Estimates from a network trained on simulations for possibly hypothetical materials

We ran ML-DFT (r2SCAN) on Mg₄Rh₃Au(01-18) in R-3m and found that its surface energy is 1.56 J m⁻². We ran ML-DFT (r2SCAN) on Cu₃Ga₅Ge(10-11) in P3m1 and found that its surface energy is 0.79 J m⁻². We ran ML-DFT (r2SCAN) on Y₃Au₄In₇(010) in C2/m and found that its surface energy is 0.93 J m⁻². We ran ML-DFT (r2SCAN) on Ti₂B₂Ga(210) in P4/mbm and found that its surface energy is 2.54 J m⁻². We ran ML-r²SCAN+rVV10 on La₃AgIn₂Se₈(010) in Pmc2₁ and found that its surface energy is 0.63 J m⁻². When Zr₂TiN₄(20-1) in C2 is calculated with ML-DFT (r2SCAN), the surface energy is 1.46 J m⁻². We ran ML-DFT (r2SCAN) on ScZrIn₂(111) in P4/mmm and found that its surface energy is 1.21 J m⁻². We ran ML-DFT (r2SCAN) on the (100) surface of PtInSn in F-43m and found that its surface energy is 1.10 J m⁻².